crystal	symmetry	case	theory	remark	result
calcium cadmium oxide (CaCd<sub>4</sub>O<sub>5</sub>)	C2, monoclinic	-	ML-r²SCAN+rVV10	-	formation energy -1.66 eV per atom
lead zinc fluoride (PbZnF<sub>6</sub>)	R-3, rhombohedral	calculated at 300 K	ML-r2SCAN	-	isotopically pure κ<sub>ph</sub> 4.0 W/m-K
Fm-3m KCl(110) on I4/mmm SnF4(001)	-	-	ML-r²SCAN+rVV10 with HSE06 band edges	-	hole barrier from KCl into SnF<sub>4</sub> 4.44 eV
amorphous Ni oxynitride with 20% N	-	-	ML-r²SCAN+rVV10	a learned potential made the glass	formation energy -0.85 eV per atom
columbite MgNb<sub>2</sub>O<sub>6</sub>	-	tungsten substituting for niobium	ML-DD-RSH-CAM	further charges may be stable	charge-state transition level (0/-1) referenced to the VBM 5.21 eV
CuCrP<sub>2</sub>S<sub>6</sub>	P2/m, monoclinic	-	ML-r²SCAN+rVV10	-	shear modulus 20.5 GPa
ordered Cs<sub>0.5</sub>K<sub>0.5</sub>GaBr<sub>4</sub>	C2/c, monoclinic	-	ML-r²SCAN+rVV10	-	formation energy -1.37 eV per atom
Ba<sub>5</sub>Cd<sub>3</sub>P<sub>4</sub>Pd<sub>4</sub>(104) slab	C2/m, monoclinic	-	ML-r²SCAN+rVV10	-	work function 3.06 eV